Approximate values from a learned model for possibly hypothetical materials (not calculations):

According to ML-r2SCAN meta-GGA, Sn6Mg6Ca (P6/mmm) has an enthalpy of formation of -0.2 eV atom⁻¹.